formula & symmetry & theory & result \\
\hline
LiNiPO4·H2O & Pna2_1 & ML-r2SCANh & predicted band gap Eg 4.79 eV \\
Na4Pa3UN8 & R-3m & ML-r2SCAN meta-GGA & hole mass 22.7 m_0 \\